Machine-learning estimates for materials that may not exist (not simulated directly).

amorphous Ge32As38Se30 / ML-r2SCAN+rVV10 (remark: a learned potential made the glass) / E$_{form}$ -0.02 eV/atom
LaO$_6$Rh$_3$ (Cmcm, #63) / ML-r2SCAN meta-GGA / r2SCAN-BTE orientationally averaged lattice thermal conductivity at 300 K in the isotopically pure limit 24.3 W m-1 K-1
amorphous Ga72Al16Ge12 oxide / ML-r2SCAN+rVV10 (remark: a learned potential made the glass) / E$_{form}$ -2.15 eV/atom
Ga$_4$SSb$_4$Zn (Cm, #8) / ML-r2SCAN+rVV10 / shear modulus G 33.6 GPa
CdBr$_2$(0001) [P6$_3$mc] grown on SiO$_2$(001) [I-42d] / ML-r2SCAN+rVV10 (remark: this method failed a lab check) / work of separation 0.50 J/m2
CeO$_8$Ra$_4$Ti (Cmmm, #65) / ML-HSE06 hybrid DFT / predicted E$_g$ 3.86 eV
AlAuCd$_2$Se$_4$ (I-42m, #121) / ML-HSE06 hybrid DFT / enthalpy of formation -0.68 eV/atom
PtAs$_2$(100) [Pa-3]/BaMoO$_4$(001) [I4$_1$/a] stack / ML-r2SCAN+rVV10 with HSE06 band edges / valence band offset (PtAs$_2$ relative to BaMoO$_4$) 3.59 eV
I4/mmm KrF2(112) on F-43m InP(110) / ML-r2SCAN+rVV10 (remark: this method failed a lab check) / work of separation 2.86 J/m2
C$_{14}$H$_{12}$CuN$_6$NiO$_2$ (C2/c, #15) / ML-r2SCAN+rVV10 / hole effective mass 13.6 m_e
O$_3$TiZn (Ima2, #46) / ML-r2SCAN meta-GGA / bulk modulus B$_0$ 171 GPa
Si0.53125Ge0.46875/Si0.78125Ge0.21875 on Si(110) / ML-HSE06+SOC (remark: this method failed a lab check) / conduction band offset (Si$_{0.78125}$Ge$_{0.21875}$ relative to Si$_{0.53125}$Ge$_{0.46875}$) -0.06 eV
B$_6$BeMg (Imma, #74), B diffusion via vacancies, path: the easiest / ML-r2SCAN on a learned potential's paths / activation energy for migration 1.31 eV
Pm-3m AuZn(100) on I-42d CuBS2(101) / ML-r2SCAN+rVV10 with HSE06 band edges (remark: this method failed a lab check) / n-type Schottky barrier height 1.58 eV
MoO$_3$ (11-20) surface (R-3c, #167), from the bulk band edges / ML-HSE06 hybrid DFT / ionization energy 9.16 eV
BiCs$_4$Mn$_3$ (Pmm2, #25) / ML-HSE06 hybrid DFT / predicted E$_g$ 0.58 eV
crystalline WZr on amorphous Al2O3 / ML-r2SCAN meta-GGA (remark: a learned potential made the glass; this method failed a lab check) / effective work function (EWF) 3.77 eV
Ag$_2$CrOs (Fm-3m, #225) / ML-r2SCAN+rVV10 / predicted E$_g$ 0.00 eV
CaGe$_2$Mg$_3$Sc$_4$Tc$_6$ (C2, #5) / ML-r2SCAN meta-GGA / electron-phonon resistivity at 300 K 92 uOhm cm
amorphous Sn16Sb84 / ML-r2SCAN meta-GGA (remark: a learned potential made the glass) / static dielectric constant ε$_0$ 37.0
Cd$_2$OTe (P4/nmm, #129) / ML-HSEsol / predicted E$_g$ 0.28 eV
AlPrPt (Pnma, #62) / ML-r2SCAN meta-GGA / shear modulus G 32.5 GPa
layered perovskite La$_2$Li$_2$O$_{10}$Ti$_3$ / ML-r2SCAN meta-GGA / shear modulus G 78 GPa
Ti3CrRh2 (P4/mmm) / ML-DFT (PBEsol) / predicted E$_g$ 0.00 eV